Estimated by a model fitted to DFT

Q: What does surrogate HSE06 give for a substitutional Nb dopant paired with a substitutional Bi dopant in diamond cubic silicon?
A: The binding energy (positive if they attract) (Fermi level at the conduction band's bottom) is 0.53 eV.

Q: What does surrogate HSE06 give for a Co interstitial paired with Hf-site C in monoclinic hafnium oxide?
A: The binding energy (positive if they attract) (C_Hf(0) + Co_i(0) → C_Hf–Co_i(0)) is 2.24 eV.

Task: estimate the surrogate HSE06 result for the Ga self-interstitial paired with N-site O in wurtzite gallium nitride in P63mc, hexagonal.
Answer: binding energy (positive if they attract) (O_N(+1) + Ga_i(+3) → O_N–Ga_i(+4)) -1.9 eV

Task: estimate the surrogate HSE06 result for a Ni interstitial paired with the Si vacancy in 4H-silicon carbide.
Answer: binding energy (positive if they attract) (between neutral defects) 3.08 eV